Estimates, from a fitted model

Table. ML-estimated energy of formation [eV/atom].
BaCe0.96Y0.04O2.975 (space group #62): -3.53
Cu5Te3: -0.15
Nb2F: -1.21
In2C3: 0.42
BrF: -0.58
ordered Al0.5In0.5Cl3: -1.61
Ce2MnGe3: -0.74
Dy3Y2N5: -1.95
K3LaBr6: -2.14
ordered K2Ta0.5Nb0.5Cl6: -1.92
ZrBe5: -0.27
Ge0.97Cu0.03: 0.04
TiMn: -0.27
CeP4: -0.80
Hg(AlO2)2: -2.58
Ga2SnSe4: -0.63
FO2P: -2.41
K2Li3Yb3Se7: -1.73
Ba3YBr9: -2.48
MoSe2I12: -0.09
Ge6Li2O13 (space group #12): -2.05
Gd0.95Tb0.05Rh: -0.76
Na2SbF5: -2.69
Mo3.04Pt0.96: -0.12
Sm0.3Gd1.7O3: -3.79
ZnH2F4: -2.14
GaMo11S9: -0.60
H2I4O11: -0.41
Cs2H6Co: -0.22
AgNiGa: -0.19
Rb3GdMn3O6: -2.23
Na3GdTi2O7: -2.97